- GdCSbO$_6$ (P2/m, #10): ML-r2SCAN+U stiffness coefficient c$_{44}$ 49.0 GPa